Properties predicted by machine learning for real and hypothetical materials:

| Compound | Space group | Theory | Result |
|---|---|---|---|
| orthorhombic AgCu3S2 | Ibam | ML-r2SCAN | modulus of rigidity (G) 9 GPa |
| LaOs2 on an InGaP2(001) substrate | - | ML-r2SCAN | interfacial energy per unit area (γ_int) -1.5 J/m2 |